## AgBeGaS3 (Cc)
ML-DFT (r2SCAN) results
ε_∞ (r2SCAN): 5.95

## Sr2Si (Fm-3m, #225)
ML-DFT (r2SCAN) results
ε_∞ (r2SCAN): 9.9

## Ti2Al4ZnO11 (C2, #5)
ML-HSE06, on the structure from r²SCANh results
electronic contribution to the relative permittivity at the HSE06 level: 3.66

## RbInTe4 (P4/nbm, #125)
ML-r²SCAN and r²SCAN+rVV10 results
ion-clamped dielectric constant: 8.8

## ZnAlAsS (R3m, #160)
ML-DFT (r2SCAN) results
ε_∞ (r2SCAN): 6.80

## Li4TaCu3P4 (P-43m, #215)
ML-DFT (r2SCAN) results
ε_∞ (r2SCAN): 8.7

## CaCd3Ti2Zr2O12 (P1, #1)
ML-HSE06, on the structure from HSEsol results
electronic contribution to the relative permittivity at the HSE06 level: 4.86

## BeCdSn2P4 (I-4, #82)
ML-DFT (r2SCAN) results
ε_∞ (r2SCAN): 10.5

## FrHoS2 (R-3m, #166)
ML-hybrid DFT (HSE06) results
ion-clamped dielectric constant: 4.64

## CaPbGeO4 (P212121)
ML-hybrid DFT (HSE06) results
ion-clamped dielectric constant: 3.90

## La3GdO6 (Cmc21, #36)
ML-hybrid DFT (HSE06) results
ion-clamped dielectric constant: 3.86

## La2HfO5 (P21/c, #14)
ML-DFT (r2SCAN) results
ion-clamped dielectric constant: 4.34